# Surrogate-model predictions for real and hypothetical materials

Q: What does ML-r2SCAN meta-GGA give for WCuGe₂₄Si₃₂P₆ (space group P1) (remark: without LO-TO splitting)?
A: The top zone-centre optical mode is 475 cm⁻¹.

Q: What does ML-r²SCAN+U give for ErV2CoO8 (space group Pnma) (remark: without LO-TO splitting)?
A: The top zone-centre optical mode is 991 cm⁻¹.

Task: estimate the ML-r²SCAN+rVV10 result for BaAu₂Se₂ (space group I4₁/amd) (remark: without LO-TO splitting).
Answer: top zone-centre optical mode 246 cm⁻¹

Task: estimate the ML-r2SCAN meta-GGA result for Sb3Sr3O10F (space group P21/c) (remark: without LO-TO splitting).
Answer: top zone-centre optical mode 797 cm⁻¹